trigonal lithium aluminum telluride (Li$_3$Al$_2$Te$_4$) [P$\bar{3}$m1]
functional: ML-r2SCAN, quasi-harmonic to first order
mean linear thermal expansion at 300 K by r2SCAN: 22.3 10⁻⁶/K

Ta3V2SnC2S6 [P1]
functional: ML-r2SCAN+rVV10
mean linear thermal expansion at 300 K: 8.6 ppm/K

orthorhombic intermetallic YTc [Cmcm]
functional: ML-r²SCAN
mean linear thermal expansion at 300 K: 8.6 ppm/K

orthorhombic hafnium zirconium vanadium nitride (HfZr$_3$V$_2$N$_3$) [Amm2]
functional: ML-r2SCAN, quasi-harmonic to first order
mean linear thermal expansion at 300 K by r2SCAN: 6.2 10⁻⁶/K

tetragonal magnesium silicon arsenide [I$\bar{4}$2d]
functional: ML-r²SCAN
mean linear thermal expansion at 300 K: 5.0 ppm/K

tetragonal MgGa$_2$GeP$_4$ [I$\bar{4}$]
functional: ML-r²SCAN
mean linear thermal expansion at 300 K: 5.1 ppm/K

trigonal RaSr$_4$Li$_2$N$_2$O$_3$ [P$\bar{3}$]
functional: ML-r²SCAN
mean linear thermal expansion at 300 K: 15.3 ppm/K

tetragonal beryllium aluminum niobium oxide (BeAl$_4$Nb$_2$O$_{12}$) [I4/m]
functional: ML-r²SCAN
mean linear thermal expansion at 300 K: 4.7 ppm/K